Learned estimates of DFT results for real and hypothetical materials (not simulated directly)

ML-r²SCAN gives Zr2Ir5AgB2 [P4/mbm] a plasma frequency of 2.66 eV.
ML-r²SCAN gives Mg4RhPt2 [R-3m] a plasma frequency of 4.70 eV.
ML-r²SCAN gives Ca2Ru5As2 [P4/mmm] a plasma frequency of 3.74 eV.
ML-r²SCAN predicts that Ga3CuTe [P21/m] has a plasma frequency of 3.53 eV.
ML-r²SCAN predicts that Sm3Sc2Pt3 [P63/mcm] has a plasma frequency of 2.33 eV.
ML-r2SCAN+rVV10 predicts that PrIn12Ga2Rh3 [Cmcm] has a plasma frequency of 3.42 eV.
ML-r²SCAN predicts that Sc4RuIn3 [P4/mmm] has a plasma frequency of 3.34 eV.
ML-r²SCAN predicts that Y4RhIr3 [Pmm2] has a plasma frequency of 3.10 eV.
ML-r²SCAN predicts that CaYCo2Si4 [Amm2] has a plasma frequency of 4.17 eV.
ML-r²SCAN gives Ta3Pt5 [Cmmm] a plasma frequency of 3.84 eV.
ML-r²SCAN gives NiCu5Pt4 [P4/mmm] a plasma frequency of 6.00 eV.
ML-r²SCAN predicts that Ba6Ga [R-3] has a plasma frequency of 1.29 eV.
ML-r²SCAN predicts that Sc6BeSiSn [P4mm] has a plasma frequency of 1.96 eV.
ML-r²SCAN predicts that Li3MnInGa2Pt5 [Pnma] has a plasma frequency of 4.24 eV.
ML-r²SCAN predicts that ZrFe4Cu [P4/mmm] has a plasma frequency of 4.20 eV.
ML-r2SCAN, from the Fermi surface gives CeRuAsN [P4/nmm] a mean plasma frequency of 1.84 eV.
ML-r²SCAN gives Ba2HfMgAs4Pd2 [Amm2] a plasma frequency of 2.77 eV.
ML-r²SCAN gives Sc3WIr12 [P4/mmm] a plasma frequency of 5.06 eV.
ML-r2SCAN+rVV10 gives Y2MnNiPd [Pmm2] a plasma frequency of 2.73 eV.
ML-r²SCAN predicts that NdNi2Si2 [I4/mmm] has a plasma frequency of 4.99 eV.
ML-r²SCAN gives Mn3PtN [Pm-3m] a plasma frequency of 2.91 eV.
ML-r²SCAN gives AcNi2RhC [P4/mmm] a plasma frequency of 3.35 eV.
ML-r²SCAN gives YZn5Al6 [Immm] a plasma frequency of 5.89 eV.
ML-r2SCAN+rVV10 predicts that Ba5Sb3 [P63/mcm] has a plasma frequency of 0.58 eV.